Task: estimate the ML-r2SCAN with HSE06 band edges result for TiRe/β-Ga₂O₃(-201) (remark: this method failed a lab check).
Answer: electron barrier -0.3 eV

Q: What does ML-r2SCAN with HSE06 band edges give for NbO on β-Ga2O3(001) (remark: this method failed a lab check)?
A: The electron barrier is 0.2 eV.

Q: What does ML-r2SCAN with HSE06 band edges give for Ni₂Ga₃/ZnO(0001) (remark: this method failed a lab check)?
A: The electron barrier is 0.0 eV.

Q: What does ML-r2SCAN with HSE06 band edges give for V2C on GaAs(001) (remark: this method failed a lab check)?
A: The electron barrier is 0.6 eV.